compound & symmetry & system & theory & remark & result \\
\hline
yttrium(0001) contact to gallium selenide monolayer & - & - & ML-r2SCAN+rVV10 with HSE06 band edges & this method failed a lab check & electron barrier 1.60 eV \\
CdIn4P4Se & R3m, no. 160 & copper dopant on an indium site, at the defect's most favorable μ limit & ML-r2SCAN+rVV10 with HSE06 band edges & further charges may be stable & formation energy with Fermi level in mid gap 1.58 eV \\
BaPrMg2O6 & P21/m, no. 11 & - & ML-DFT (r2SCAN) & - & bulk modulus 120 GPa \\
KSrBiTeO6 & Pc, no. 7 & - & ML-DFT (r2SCAN) & - & formation energy -1.81 eV per atom \\
NiPd3S8O12 & Imm2, no. 44 & - & ML-DFT (r2SCAN) & - & bulk modulus 33.1 GPa \\
Ca3Sn4O4 (0001) surface & P-3m1, no. 164 & - & ML-DFT (r2SCAN) & - & surface energy 0.37 J/m² \\
CdIn2O4 & Fd-3m, no. 227 & - & ML-DFT (r2SCAN) & - & electronic permittivity 4.27 \\
BaBe5Al6Sn3N14 & P-3m1 & neutral N vacancy, N-rich & ML-DFT (r2SCAN) & - & formation energy 2.75 eV \\
KTa7V2C9 (112) surface & P4/mmm, no. 123 & - & ML-RPBE & - & adsorption energy of CH3 by RPBE 0.25 eV \\
Rb2K3AuP2 & P63/mmc, no. 194 & - & ML-r2SCAN+rVV10 & - & formation energy -0.48 eV per atom \\
monolayer PbI2 on Os(0001) & - & - & ML-r2SCAN+rVV10 with HSE06 band edges & this method failed a lab check & electron barrier 0.24 eV \\
TbZr2AlPt2Sn2Bi & C2221, no. 20 & - & ML-HSE06 with spin-orbit coupling & 4f levels left out & predicted band gap 0.49 eV \\
Ti2TaC2S2 (0001) surface & R-3m, no. 166 & - & ML-DFT (r2SCAN) & - & work function 5.76 eV \\
TiNb3Al2In6 & P-6m2, no. 187 & - & ML-DFT (PBEsol) & - & bulk modulus 109 GPa \\
KCe2Se3 & P63/mmc & - & ML-r2SCAN+rVV10 & - & formation energy -2.01 eV per atom \\
Zr2N & I41/amd, no. 141 & - & ML-DFT (r2SCAN) & - & phonon-limited resistivity at 300 K 47 μΩ cm \\
Al5As3S3 & Pmm2, no. 25 & lead dopant on an arsenic site & ML-hybrid DFT (HSE06) & further charges may be stable & transition level above valence band (0/-1) 1.01 eV \\
ZrTiIn (001) surface & P4/nmm, no. 129 & - & ML-RPBE & - & adsorption energy of O by RPBE -1.18 eV \\
R-3m Bi4Se3(0001) grown on Fm-3m scandium arsenide (100) & - & - & ML-r2SCAN+rVV10 & this method failed a lab check & work of separation 0.47 J/m² \\
Ag6Ga2B (010) surface & Pnnm, no. 58 & - & ML-DFT (r2SCAN) & - & work function 4.30 eV \\
monolayer α-In2Se3 (octahedral In down) on Ag(111) & - & - & ML-r2SCAN+rVV10 & - & unrelaxed work of separation 0.87 J/m² \\
amorphous Si22S33Se45 & - & - & ML-r2SCAN+rVV10 & a learned potential made the glass & Young's modulus 10.9 GPa \\
HgThN & P21/m, no. 11 & - & ML-DFT (r2SCAN) & - & shear modulus 21.6 GPa \\
amorphous SiO2–HfO2 dielectric stack incorporating a layer of Pb–Tl–O with cation fractions of 50% Pb and 50% Tl & - & - & ML-DFT (r2SCAN) & a learned potential made the glass; this method failed a lab check; the HfO2 is largely crystalline & threshold shift -1.036 V \\